Machine-learning estimates, not calculations

surrogate HSE06 gives the Ca_Ga-Ga_N pair in wurtzite GaN a binding energy (attraction positive) for Ca_Ga(0) + Ga_N(+4) → Ca_Ga–Ga_N(+4) of 3.26 eV. ML-estimated HSE06 gives Zn on the Ge sublattice and C on the Ge sublattice on neighbouring sites in diamond-cubic Ge in Fd-3m a neutral-state association energy of 0.4 eV. ML-HSE06 predicts that the C_Zr-Mn_Zr pair in HfZrO4 in Pc (an ordered alloy) has a binding energy (positive if they attract) (C_Zr(-1) + Mn_Zr(-2) → C_Zr–Mn_Zr(-3)) of 0.65 eV. ML-estimated HSE06 gives the C_As-Hf_Ga complex in zinc-blende GaAs in F-43m a binding energy (positive if they attract) (between neutral defects) of 1.85 eV. ML-estimated HSE06 gives a complex of Cu at a site normally held by Si and N at a site normally held by O at nearest-neighbour separation in HfSiO4 in I41/amd a binding energy of the -1 complex of 1.59 eV. estimated HSE06 predicts that a Ga atom occupying a Si site next to Ta on the Si site in 4H-SiC has an energy gain upon Ga_Si(-1) + Ta_Si(+1) → Ga_Si–Ta_Si(0) of 0.58 eV. ML-estimated HSE06 gives K on the W sublattice as a nearest neighbour of Y occupying one W site in 2H-WS2 a binding energy (positive if they attract) (K_W(-1) + Y_W(-1) → K_W–Y_W(-2)) of 0.91 eV. surrogate HSE06 predicts that a single Sn atom replacing Si paired with the Sn-on-Si substitution at nearest-neighbour distance in beta-Si3N4 in P63/m has a E_B (neutral) of -0.18 eV. estimated HSE06 predicts that Mg at a site normally held by In with substitutional B on the In site as its nearest neighbour in zinc-blende InP in F-43m has a binding energy for B_In(0) + Mg_In(-1) → B_In–Mg_In(-1) of 0.02 eV. ML-estimated HSE06 predicts that one P atom in place of a host Ge atom as a nearest neighbour of the Sb-on-Ge substitution in α-quartz GeO2 in P3121 has a binding energy for all-neutral constituents of 1.25 eV. surrogate HSE06 gives a single Si atom replacing S in the first coordination shell of Mg on the Mo sublattice in 2H-MoS2 in P63/mmc a binding energy (positive if they attract) (Mg_Mo(0) + Si_S(0) → Mg_Mo–Si_S(0)) of 1.77 eV. ML-HSE06 gives Cl on O's site next to P on O's site in beta-Ga2O3 an association energy for Cl_O(+1) + P_O(+1) → Cl_O–P_O(+2) of -0.13 eV.